Approximate values: calculated results with some random noise added.

System: monolayer GeS on Bi(01-12); functional: approximate r2SCAN+rVV10; unrelaxed work of separation: 0.46 J/m².
For MoSe2 on Mo0.75W0.25Te2 (remark: this method failed a lab check: barrier for holes), the hole barrier from the lower sheet into the upper expected from approximate r2SCAN+rVV10 with HSE06 band edges is about 0.88 eV.
As for the Cl–N complex (Cl_O–N_O) in α-Al2O3 (R-3c), the binding energy (positive if they attract) (Cl_O(+1) + N_O(-1) → Cl_O–N_O(0)) with approximate r2SCAN comes out at about 0.37 eV.
Note on bismuth substituted for nitrogen at the interface of In0.25Ga0.75N grown on GaN(0001) (2.85×10¹⁴ per cm²): segregation energy (from the interior of GaN) with approximate HSE06 is -0.66 eV.
Checked the approximate r2SCAN transition level above valence band (+2/+1) for the Si–Ta complex (Si_Hf–Ta_Hf) in ordered Hf0.5Zr0.5O2 (Pc, an ordered alloy) and got 0.24 eV.
With exchange and correlation described by approximate HSE06 with spin–orbit coupling, the hole barrier from the first layer into the second for the junction between AlxGa1−xN (x = 0.5625) and GaN (substrate: GaN(0001)) (remark: this method failed a lab check: barrier for holes) is about -0.32 eV.
With exchange and correlation described by approximate r2SCAN, the lowest energy found relative to the nearest pair (charge +1, 3.49 Å apart) for the Al–vacancy complex (Al_Ti–V_O) in rutile (TiO2) (remark: sensitive to the host's soft mode) is -0.1 eV.
